Values estimated by a neural network for materials that may not exist.

| Compound | Theory | Result |
|---|---|---|
| trigonal hafnium disulfide (0001)/cubic zinc selenide (110) | ML-r2SCAN+rVV10 with HSE06 band edges | valence-band offset (HfS2 minus ZnSe) -0.72 eV |
| orthorhombic iron diphosphide (010)/tetragonal rubidium tetrafluoroaluminate (001) | ML-r2SCAN+rVV10 with HSE06 band edges | valence-band offset (FeP2 minus RbAlF4) 1.26 eV |
| cubic gallium antimonide (110)/tetragonal InGaP2(100) [zincblende (110)], fit 3 | ML-r2SCAN+rVV10 with HSE06 band edges | valence-band offset (GaSb minus InGaP2) 0.79 eV |
| F-43m TiNiSn(110) on Fm-3m MgS(100) | ML-r2SCAN+rVV10 with HSE06 band edges | valence-band offset (TiNiSn minus MgS) 2.34 eV |
| orthorhombic strontium pyrotantalate (010)/tetragonal copper aluminum disulfide (110) | ML-r2SCAN+rVV10 with HSE06 band edges | valence-band offset (Sr2Ta2O7 minus CuAlS2) -2.95 eV |
| orthorhombic lanthanum yttrium oxide (100)/cubic silicon(110), fit 2 | ML-r2SCAN+rVV10 with HSE06 band edges | valence-band offset (LaYO3 minus Si) -3.41 eV |
| cubic sodium chloride (100)/cubic aluminum phosphide (110) | ML-r2SCAN+rVV10 with HSE06 band edges | valence-band offset (NaCl minus AlP) -3.02 eV |
| tetragonal copper zinc germanium sulfide (001)/α-CaF2(110) | ML-r2SCAN+rVV10 with HSE06 band edges | valence-band offset (Cu2ZnGeS4 minus CaF2) 4.52 eV |